Learned estimates of DFT results for materials that may not exist (not simulated directly):

A barium antisite on the strontium site in Sr2BaAs2 [P-3m1] (under the most favorable growth conditions for the defect) was studied in ML-r²SCAN+rVV10 with HSE06 band edges (remark: further charges may be stable), where its E_form (EF at midgap) equals 0.35 eV.

Within ML-r²SCAN+rVV10 with HSE06 band edges, a silver-on-potassium substitution in Ni3K4Si12P8 [P1] (under the most favorable growth conditions for the defect) (remark: further charges may be stable) is found to have an E_form (EF at midgap) of 0.86 eV.

Interstitial C in Ba5TeS4 [Pca21] (in the growth that favours it most) was studied in ML-r²SCAN+rVV10 with HSE06 band edges (remark: further charges may be stable), where its E_form (EF at midgap) equals 3.65 eV.

Within ML-r²SCAN+rVV10 with HSE06 band edges, a chlorine-on-sulfur substitution in arsenic(II) sulfide [Pbcn] (under the most favorable growth conditions for the defect) (remark: further charges may be stable) is found to have an E_form (EF at midgap) of 0.70 eV.

Se on S's site in Nd10S19 [P42/n] (in the growth that favours it most) was studied in ML-r²SCAN with HSE06 band edges (remark: further charges may be stable), where its E_form (EF at midgap) equals 0.03 eV.

A fluorine-on-oxygen substitution in CaBa2O3 [P-3m1] (under the most favorable growth conditions for the defect) was studied in ML-r²SCAN with HSE06 band edges (remark: further charges may be stable), where its E_form (EF at midgap) equals -1.40 eV.

Within ML-r²SCAN with HSE06 band edges, a nickel-on-scandium substitution in GaScSr2O5 [Ima2] (under the most favorable growth conditions for the defect) (remark: further charges may be stable) is found to have an E_form (EF at midgap) of -0.03 eV.

A cerium-on-palladium substitution in PdCoLiS3 [Pnma] (under the most favorable growth conditions for the defect) was studied in ML-r²SCAN with HSE06 band edges (remark: further charges may be stable), where its E_form (EF at midgap) equals 2.35 eV.

A selenium-on-phosphorus substitution in InSiP3 [Pnma] (under the most favorable growth conditions for the defect) was studied in ML-r²SCAN with HSE06 band edges (remark: further charges may be stable), where its E_form (EF at midgap) equals 0.66 eV.

N on O's site in BaO [P63/mmc] (in the growth that favours it most) was studied in ML-r²SCAN with HSE06 band edges (remark: further charges may be stable), where its E_form (EF at midgap) equals 1.27 eV.

A copper-on-carbon substitution in antifluorite magnesium methanide (under the most favorable growth conditions for the defect) was studied in ML-r²SCAN with HSE06 band edges (remark: further charges may be stable), where its E_form (EF at midgap) equals 2.49 eV.

Hydrogen in an interstitial position in WO8As2 [C2/m] (under the most favorable growth conditions for the defect) was studied in ML-r²SCAN+rVV10 with HSE06 band edges (remark: further charges may be stable), where its E_form (EF at midgap) equals -0.49 eV.

A carbon-on-nitrogen substitution in trisodium orthonitrate [Pbca] was studied in an ML model of the study of a defect (r²SCAN, against HSE06's band edges) (remark: further charges may be stable), where its defect formation energy (DFE) with EF at the center of the band gap, under defect-favoring growth conditions equals 0.87 eV.

Within ML-r²SCAN+rVV10 with HSE06 band edges, As on Sb's site in In2SbAs [I-42d] (in the growth that favours it most) (remark: further charges may be stable) is found to have an E_form (EF at midgap) of 0.00 eV.

Hydrogen in an interstitial position in ScCu2YSe4 [P3m1] was studied in an ML model of the study of a defect (r²SCAN, against HSE06's band edges) (remark: further charges may be stable), where its defect formation energy (DFE) with EF at the center of the band gap, under defect-favoring growth conditions equals 1.72 eV.

Within ML-r²SCAN+rVV10 with HSE06 band edges, an iron-on-magnesium substitution in Zn2CdMg2Te5 [I-4m2] (under the most favorable growth conditions for the defect) (remark: further charges may be stable) is found to have an E_form (EF at midgap) of 0.42 eV.

Within ML-r²SCAN+rVV10 with HSE06 band edges, a mercury-on-barium substitution in MgBaTe2 [Pnma] (under the most favorable growth conditions for the defect) (remark: further charges may be stable) is found to have an E_form (EF at midgap) of 0.68 eV.

Within ML-r²SCAN with HSE06 band edges, S on F's site in MnZnF6 [R-3] (in the growth that favours it most) (remark: further charges may be stable) is found to have an E_form (EF at midgap) of 4.03 eV.

Within ML-r²SCAN with HSE06 band edges, a vanadium-on-antimony substitution in barium metaantimonate [P-31m] (under the most favorable growth conditions for the defect) (remark: further charges may be stable) is found to have an E_form (EF at midgap) of 1.28 eV.

Within ML-r²SCAN with HSE06 band edges, a vacancy on the arsenic sublattice in ordered GaSb0.125As0.875 [P321] (under the most favorable growth conditions for the defect) (remark: further charges may be stable) is found to have an E_form (EF at midgap) of 2.27 eV.

Interstitial F in Ra(AlF4)2 [C2/m] (in the growth that favours it most) was studied in ML-r²SCAN with HSE06 band edges (remark: further charges may be stable), where its E_form (EF at midgap) equals 0.52 eV.

Cu vacancy in NaCuInCrTe4 [I-4] (in the growth that favours it most) was studied in ML-r²SCAN+rVV10 with HSE06 band edges (remark: further charges may be stable), where its E_form (EF at midgap) equals 0.15 eV.

Within ML-r²SCAN with HSE06 band edges, a vacancy on the oxygen sublattice in V2Bi2BaO9 [Cmc2_1] (under the most favorable growth conditions for the defect) (remark: further charges may be stable) is found to have an E_form (EF at midgap) of -0.49 eV.

Fluorine in an interstitial position in TiCa2O4 [R-3] was studied in an ML model of the study of a defect (r²SCAN, against HSE06's band edges, with one trapped carrier's self-interaction removed) (remark: further charges may be stable), where its defect formation energy (DFE) with EF at the center of the band gap, under defect-favoring growth conditions equals 0.52 eV.